Estimated by a model fitted to DFT

{"compound": "beta-Si3N4", "space_group": "P63/m", "system": "Zn-on-Si substitution next to substitutional K on the Si site", "method": "estimated HSE06", "binding energy (positive if they attract) (K_Si(-1) + Zn_Si(-2) → K_Si–Zn_Si(-3)) [eV]": -0.19}